Estimated by a model fitted to DFT

With ML-estimated r²SCAN+rVV10, we obtain for a film of fcc copper(111) on rhombohedral yttrium oxyfluoride (01-12) (remark: this method failed a lab check: work of separation) a work of separation of 0.8 J/m².

Calculations on P63/mmc Zr2InN(0001) on R-3m Sb(0001) with ML-estimated r²SCAN+rVV10 yield a work of separation of 2 J/m².

With ML-estimated r²SCAN+rVV10, we obtain for a film of hexagonal Hf<sub>5</sub>Si<sub>3</sub>(10-10) on orthorhombic Ru<sub>2</sub>Si(001) a work of separation of 4.7 J/m².

Calculations on a film of hexagonal vanadium aluminum carbide (10-10) on cubic SrMg(110) with ML-estimated r²SCAN+rVV10 yield a work of separation of 1.5 J/m².

With ML-estimated r²SCAN+rVV10, we obtain for Pm-3m Ba3SnO(100) on Pm-3m TiTc(110) a work of separation of 2.1 J/m².

Calculations on a film of tetragonal calcium hydride iodide (001) on hexagonal gallium nitride (11-20) with ML-estimated r²SCAN+rVV10 yield a work of separation of 0.3 J/m².

Calculations on a film of B1 holmium arsenide (100) on cubic hafnium dodecaboride (100) with ML-estimated r²SCAN+rVV10 yield a work of separation of 2 J/m².

With ML-estimated r²SCAN+rVV10, we obtain for a film of face-centered cubic aluminum(100) on pyrite copper disulfide (110) a work of separation of 2.6 J/m².